Machine-learning estimates, not calculations

ML-r2SCAN+rVV10 gives Pt2Si3(10-10) on top of KMgH3(100) (remark: this method failed a lab check: work of separation) a work of separation (WoS) of 0.88 J m⁻².
ML-r2SCAN+rVV10 gives Te2O5(10-1) on top of KTbS2(0001) a work of separation (WoS) of 0.47 J m⁻².
ML-r2SCAN+rVV10 gives Mo2N(001) on top of SrSe(100) (remark: this method failed a lab check: work of separation) a work of separation (WoS) of 1.26 J m⁻².
ML-r2SCAN+rVV10 predicts that SmRh(100) on top of InP(110) (remark: this method failed a lab check: work of separation) has a work of separation (WoS) of 2.83 J m⁻².
ML-r2SCAN+rVV10 predicts that hexagonal MoTe2(0001) on top of ZnSiO3(100) has a work of separation (WoS) of 0.49 J m⁻².
ML-r2SCAN+rVV10 gives TbMg(110) on top of Nb3Te4(10-10) a work of separation (WoS) of 1.88 J m⁻².
ML-r2SCAN+rVV10 gives FeRh(100) on top of HoAs(100) a work of separation (WoS) of 3.12 J m⁻².
ML-r2SCAN+rVV10 gives ZrTe(10-11) on top of Pa(101) a work of separation (WoS) of 2.79 J m⁻².
ML-r2SCAN+rVV10 gives Cu2ZnSiS4(110) on top of BiCuS2(001) a work of separation (WoS) of 0.4 J m⁻².
ML-r2SCAN+rVV10 predicts that Pm-3m MgPd(110) on P21/m HfS3(001) (remark: this method failed a lab check: work of separation) has a work of separation (WoS) of 1.18 J m⁻².
ML-r2SCAN+rVV10 predicts that β-W(110) on top of NdN(100) (remark: this method failed a lab check: work of separation) has a work of separation (WoS) of 2.57 J m⁻².
ML-r2SCAN+rVV10 predicts that Cr(100) on top of LaCd(111) has a work of separation (WoS) of 1.96 J m⁻².